Task: estimate the ML-r²SCAN result for the (10-10) surface of SmAl2C2 (P63/mmc).
Answer: ΔE_O* (r2SCAN) -2.35 eV

Task: estimate the ML-r²SCAN result for Pd in Al at 550 K.
Answer: ΔG$_{seg}$ (bulk → GB) -0.38 eV

Q: What does ML-HSE06 give for K$_{2}$Ga$_{4}$Te$_{3}$S$_{9}$Cl$_{18}$ (P$\bar{1}$)?
A: The estimated band-gap energy is 2.72 eV.

Q: What does ML-r²SCAN give for Ca$_{3}$ZnGa$_{3}$(1 3 1) surface (C2/m)?
A: The workfunction is 3.33 eV.